Surrogate-model predictions

| formula | theory | remark | result |
|---|---|---|---|
| NbIr3(110)/KI(110) junction | estimated r²SCAN+rVV10 | this method failed a lab check: work of separation | separation work 1 J/m2 |
| TiB2(0001)/SrSn(001) junction | estimated r²SCAN+rVV10 | - | separation work 2.2 J/m2 |
| bcc W(110)/CsAgO(110) junction | estimated r²SCAN+rVV10 | this method failed a lab check: work of separation | separation work 0.7 J/m2 |
| Fm-3m Ir(111) on I4/mcm Ta2B(001) | estimated r²SCAN+rVV10 | - | separation work 6.2 J/m2 |
| NiMnSb(111)/PtSb(10-10) junction | estimated r²SCAN+rVV10 | - | separation work 2.3 J/m2 |
| Ta2N(11-2-1)/Hf(0001) junction | estimated r²SCAN+rVV10 | - | separation work 4.9 J/m2 |
| TiAl3(001)/Cr3C(001) junction | estimated r²SCAN+rVV10 | - | separation work 4.8 J/m2 |
| GaO2H(100)/AgCuS(001) junction | estimated r²SCAN+rVV10 | - | separation work 0.5 J/m2 |
| PrMg(111)/TaRu(110) junction | estimated r²SCAN+rVV10 | - | separation work 2.9 J/m2 |
| C2/m MnPS3(001) on P21/c Ba2TiO4(010) | estimated r²SCAN+rVV10 | - | separation work 0.3 J/m2 |
| P63/mmc Ti(10-10) on Pm-3n Cr3Si(100) | estimated r²SCAN+rVV10 | - | separation work 5.1 J/m2 |
| tetragonal YSi2(001)/ZnSb(010) junction | estimated r²SCAN+rVV10 | this method failed a lab check: work of separation | separation work 1.2 J/m2 |
| Cu(111)/TiTc(110) junction | estimated r²SCAN+rVV10 | - | separation work 3.9 J/m2 |
| Ca(001)/rutile-type MgF2(110) interface | estimated r²SCAN+rVV10 | this method failed a lab check: a work of adhesion's change between two substrates | ideal work of separation (W_sep) 0.6 J/m2 |
| CoSn2(100)/CaMoO4(101) junction | estimated r²SCAN+rVV10 | this method failed a lab check: work of separation | separation work 0.5 J/m2 |
| Co2MnSn(111)/YGe3(021) junction | estimated r²SCAN+rVV10 | - | separation work 3.5 J/m2 |